- Cs2KAsBr6 (Fm-3m): ML-r²SCAN + spin-orbit coupling bandgap (r2SCAN, SOC included) 3.0 eV
- C9H10N2OCr (#4): ML-r²SCAN + spin-orbit coupling bandgap (r2SCAN, SOC included) 2.8 eV
- Pa(SeO4)2F (P-3m1): ML-r²SCAN + spin-orbit coupling bandgap (r2SCAN, SOC included) 2.8 eV
- In4SiS4 (#205): ML-r²SCAN + spin-orbit coupling bandgap (r2SCAN, SOC included) 1.8 eV
- C9H13NO6S (#4): ML-r²SCAN + spin-orbit coupling bandgap (r2SCAN, SOC included) 4.6 eV
- Na3Al11Se3S15 (P3112): ML-r²SCAN + spin-orbit coupling bandgap (r2SCAN, SOC included) 3.1 eV
- zinc manganese bromide (ZnMn2Br6) (#162): ML-r²SCAN + spin-orbit coupling bandgap (r2SCAN, SOC included) 3.2 eV
- MgGa2TeSe3 (#1): ML-r²SCAN + spin-orbit coupling bandgap (r2SCAN, SOC included) 2.1 eV